All values below are estimates from a machine-learned model of what the named method would give, not calculations or measurements. Some random noise has been added.

Turning to a pair of adjacent defects in silicon comprising a single Li atom replacing Si and vanadium at an interstitial site (remark: all defects neutral), the ML-HSE06 defect-defect binding energy amounts to 3.0 eV.
We report the ML-HSE06 interstitial trapping energy (energy before capture minus energy after, neutral charge states throughout) for one Pt atom in an interstitial position attached to the vacancy-dopant cluster AlV in silicon as 4.3 eV.
Note that the ML-r2SCAN segregation energy for interstitial Li in the interfacial region of amorphous Sc2O3/Si3Ge(001) (remark: an idealized interface; a learned potential made the glass) is -2.50 eV.
With the ML-r2SCAN functional, the solute segregation energy (energy with the dopant at its preferred interface site less that with it in the semiconductor) for the Ga_Si substitutional defect at the interface of TiOs on Si(111) (remark: an idealized interface) works out to -1.3 eV.
What does ML-r2SCAN give for the relaxed separation energy per unit area of an interface holding Cr at a coverage of 0.62 ML between Cu(001) and W2C(111) (ζ-Fe2N structure) (remark: not checked against measurements)? 3.47 J/m².
When a film of Au(111) on SrMoO4(001) (scheelite structure) with 1.07 ML of Ti at the interface (remark: this method failed a lab check: a work of adhesion's change between two substrates) is treated with ML-r2SCAN+rVV10, the film-substrate work of separation (including relaxation, with the impurity remaining on the surface where it is more stable) is 3.6 J/m².
Within the ML-HSE06 approximation, the complex binding energy (sum of the two neutral formation energies minus that of the neutral pair) for an extra C atom between lattice sites directly beside Pt at a site normally held by Ge in SiGe (F-43m) takes the value 1.12 eV.
In the case of Au at an interstitial site added to a vacant site bordered by three B in substitutional positions in Ge (Fd-3m) (remark: all defects neutral), the binding energy of the added interstitial from ML-HSE06 is 4.9 eV.
If ML-HSE06 is used for the nearest-neighbour configuration of the Li-on-Zn substitution and one W atom in place of a host Zn atom in zinc-blende ZnTe, the resulting binding energy (neutral pair relative to its separate neutral parts, positive if bound) is about 2.5 eV.
The ML-r2SCAN+rVV10 relaxed separation work (lower of the values for leaving the impurity on the film or on the substrate) for a layer of Au(001) on a substrate of Si-ended FeSi-type CoSi(111) with Mn at a dose of 1.1e15 cm^-2 sandwiched between them (remark: this method has passed no lab check, and failed one on pairs that react) is 3.37 J/m².
Note that the ML-HSE06 defect binding energy (pair and separate parts all uncharged, positive means bound) for the Be_Ge substitutional defect adjacent to As on the Ge sublattice in SiGe, ordered as zinc blende (the real alloy is random) is about 1.3 eV.
Question: For a layer of TiN(001) on a substrate of WC-ended ζ-Fe2N-type W2C(110) with a sheet density of 1.1e15 H atoms per cm² sandwiched between them (remark: this method has passed no lab check, and failed one on pairs that react), what is the relaxed separation energy per unit area in ML-r2SCAN+rVV10? Answer: 1.4 J/m2.
Within ML-HSE06, the interstitial trapping energy (energy before capture minus energy after, neutral charge states throughout) for interstitial Al bound to a vacancy whose nearest neighbours include four Mg in germanium comes to 3.2 eV.
Note that the ML-r2SCAN segregation energy (minimum dopant energy over interface sites minus its energy within the semiconductor) for amorphous ZrO1.71N0.19 on SiGe3(001) with Co at an interstitial site at the interface (remark: an idealized interface; a learned potential made the glass) is -0.2 eV.
For one Sn atom in place of a host Ga atom in the first coordination shell of an interstitial C atom in GaN (P63mc), we find the ML-HSE06 binding energy (neutral pair relative to its separate neutral parts, positive if bound) to be 1.54 eV.
The ML-r2SCAN+rVV10 relaxed separation work for Cu(001) bonded to rock salt-type TaN(110) with 6.1 atoms of F per square nanometre in between (remark: this method has passed no lab check, and failed one on pairs that react) is 0.5 J/m².
The ML-r2SCAN+rVV10 value of the relaxed work of separation for V-ended 211 MAX-type V2AlC(0001) covered first with Mg at 0.81 monolayer coverage and then with Cu(001) (remark: this method has passed no lab check, and failed one on pairs that react) is about 3.1 J/m².
